Surrogate-model predictions (not calculations).

formula & theory & remark & static dielectric constant \\
\hline
Al$_{0.77}$Si$_{0.23}$O$_{0.947}$N$_{0.446}$ glass & ML-DFT (r2SCAN) & a learned potential made the glass & 8.6 \\
amorphous Hf41Te35Zr18La6 oxide & ML-DFT (r2SCAN) & a learned potential made the glass & 18.2 \\
amorphous Nb52Si48 oxynitride with 32% N & ML-DFT (r2SCAN) & a learned potential made the glass & 13.9 \\
(SrO)$_{0.36}$(Ta$_{2}$O$_{5}$)$_{0.163}$(HfO$_{2}$)$_{0.302}$(SiO$_{2}$)$_{0.174}$ glass & ML-DFT (r2SCAN) & a learned potential made the glass & 13.7 \\
(SiO$_{2}$)$_{0.658}$(P$_{2}$O$_{5}$)$_{0.148}$(La$_{2}$O$_{3}$)$_{0.114}$(Y$_{2}$O$_{3}$)$_{0.081}$ glass & ML-DFT (r2SCAN) & a learned potential made the glass & 8.1 \\
Ga$_{56}$Te$_{22}$Se$_{22}$ glass (at.%) & ML-DFT (r2SCAN) & a learned potential made the glass & 16.2 \\
amorphous niobium gallium oxide (Ga/(Nb+Ga) = 0.36) & ML-DFT (r2SCAN) & a learned potential made the glass & 16.5 \\
Ga$_{24}$As$_{31}$Se$_{45}$ glass (at.%) & ML-DFT (r2SCAN) & a learned potential made the glass & 13.0 \\